Formula & Space group & Functional & Elastic shear modulus [GPa] \\
\hline
RaTi(BO$_{3}$)$_{2}$ & Fdd2 & ML-r²SCAN & 35.5 \\
NaEr$_{4}$Ge$_{4}$ & Pnma & ML-r²SCAN & 44.8 \\
K$_{5}$AgSi$_{2}$Se$_{7}$ & P$\bar{1}$ & ML-r²SCAN & 9.1 \\
TiCoRuGa & F$\bar{4}$3m & ML-r²SCAN & 120 \\
NaAsTeO6 & P-31c & ML-r2SCAN+rVV10 & 41.8 \\
Li2FeI4 & Pnma & ML-r2SCAN+rVV10 & 9.7 \\
Fe3AsO6 & P63 & ML-r2SCAN+rVV10 & 27.1 \\
Ce3PtIn11 & P4/mmm & ML-r²SCAN & 36.2 \\